ML-r2SCAN+rVV10 gives an orthorhombic PtO2(110)/tetragonal Zr3Ge(100) junction (remark: this method failed a lab check) an ideal work of separation of 6.34 J/m².